# Approximate values from a learned model for known or invented materials (not first-principles results)

| compound | space group | case | functional | median mean free path of heat-carrying phonons [nm] |
|---|---|---|---|---|
| Mg₂Te₂As₃N | C2 | at a temperature of 300 K | ML-r2SCAN meta-GGA | 40 |
| Ga₄SiPt₃O₁₄ | Fd3̄m | at a temperature of 300 K | ML-r2SCAN+U | 45 |